formula & symmetry & system & method & remark & result \\
\hline
interface of In0.3125Ga0.6875As with Al0.125Ga0.875As0.375Sb0.625 grown on GaAs0.4375Sb0.5625(001) & - & - & ML-HSE06 + SOC & - & estimated Eg(second layer) 0.8 eV \\
La3Mg3Se4S2 & P4/n & - & ML-r²SCAN+rVV10 & - & interband ε2 at 3 eV 1.4 \\
rhombohedral MgSn(AcO3)2 & R-3, no. 148 & - & ML-r²SCAN & - & dimensionless Fröhlich coupling strength for electrons 2.1 \\
monoclinic Pd4Ir3Cu & C2/m, no. 12 & - & ML-r²SCAN & - & interband ε2 at 1.5 eV 44 \\
TiC(100) [Fm-3m]/RuAl(111) [Pm-3m] interface & - & - & ML-r²SCAN+rVV10 & - & contact potential difference V_CPD 0.0 eV \\
monoclinic Y3ONSe2 & C2/m, no. 12 & - & ML-r²SCAN & - & dimensionless Fröhlich coupling strength for electrons 2.2 \\
orthorhombic La3Gd5O12 & I2_12_12_1, no. 24 & - & ML-r²SCAN and HSE06 & - & maximum longitudinal piezoelectric stress coefficient 0.0 C/m2 \\
V5Bi7Ir7S15 & P1 & - & ML-r²SCAN & - & Ranganathan–Ostoja-Starzewski anisotropy index 0.7 \\
tetragonal AmYSb2O8 & I-4, no. 82 & - & ML-r²SCAN & - & elastic tensor component C66 61 GPa \\
Ag5SbS4 & Immm & - & ML-r²SCAN & - & ΔE to next CB 0.7 eV \\
tetragonal Ni7AsP2 & I4/mmm, no. 139 & - & ML-r²SCAN & - & resistivity × MFP along the best axis 8 ×10⁻¹⁶ Ω m² \\
tetragonal AgCuCdSnSe4 & I-4, no. 82 & cadmium antisite on the silver site & ML-r²SCAN+rVV10 with HSE06 band edges & further charges may be stable & (+/0) donor level below the conduction band 0.0 eV \\
orthorhombic Ca3Ni3Cu & Cmcm, no. 63 & - & ML-r²SCAN & - & product of resistivity and electron mean free path along the least favourable axis 30 ×10⁻¹⁶ Ω m² \\
tetragonal Nb6MoRh & I4/mmm, no. 139 & - & ML-r²SCAN & - & colour parameter L* 84 \\
triclinic C14H16Cl2BiS2 & P-1, no. 2 & - & ML-r²SCAN + SOC & - & energy separation of the spin-split valence bands 0.0 meV \\
orthorhombic TaRhP & Pnma, no. 62 & - & ML-r²SCAN & - & T_lum (film thickness 10 nm) 20 % \\